Estimated by a model fitted to DFT

{"compound": "sapphire (aluminum(III) oxide)", "system": "Cu_i-Fe_Al complex", "method": "estimated HSE", "remark": "shallow levels aren't counted", "charge-state transition level (0/-1) referenced to the VBM [eV]": 6.66}